Machine-learning estimates, not calculations

RbTmO2 (10-11) (R-3m) with a BaAu2P4 (001) (Fddd) overlayer / estimated r2SCAN+rVV10 / work of separation: 0.61 J/m²
ruthenium monosilicide (110) (P2_13) with a potassium lutetium sulfide (10-14) (R-3m) overlayer / estimated r2SCAN+rVV10 / work of separation: 0.87 J/m²
indium monoselenide (0001) (P6_3/mmc) with a gadolinium tantalate (010) (P2/c) overlayer / estimated r2SCAN+rVV10 / work of separation: 0.29 J/m²
sodium oxide (111) (Fm-3m) with a calcium sulfide (100) (Fm-3m) overlayer / estimated r2SCAN+rVV10 / work of separation: 0.37 J/m²
bismuth oxybromide (001) (P4/nmm) with a zinc chloride (010) (Pna2_1) overlayer / estimated r2SCAN+rVV10 / work of separation: 0.19 J/m²
BaMg2Sb2 (0001) (P-3m1) with a cadmium selenide (110) (F-43m) overlayer / estimated r2SCAN+rVV10 / work of separation: 0.7 J/m²
dimolybdenum nitride (100) (I4_1/amd) with a Zr2Ni (101) (I4/mcm) overlayer / estimated r2SCAN+rVV10 / work of separation: 3.49 J/m²
platinum diarsenide (100) (Pa-3) with a cadmium selenide (110) (F-43m) overlayer / estimated r2SCAN+rVV10 / work of separation: 0.69 J/m²
beryllium selenide (100) (F-43m) with an aluminum nitride (10-10) (P6_3mc) overlayer / estimated r2SCAN+rVV10 / work of separation: 1.83 J/m²
zirconium diboride (0001) (P6/mmm) with a CoPt (001) (P4/mmm) overlayer / estimated r2SCAN+rVV10 / work of separation: 5.55 J/m²
Fd-3m Ti2C(111) on P63mc GaN(0001)B / estimated r2SCAN+rVV10 (remark: this method failed a lab check: work of separation) / work of separation: 4.83 J/m²
Cu3Al (001) (Pmmn) with a molybdenum dioxide (101) (P4_2/mnm) overlayer / estimated r2SCAN+rVV10 / work of separation: 2.06 J/m²